Estimates for ideal, clean interfaces

Pm-3m LaPd3(110) on P213 PdGa(110)
functional: surrogate r2SCAN+rVV10
work of separation: 3.1 J m⁻²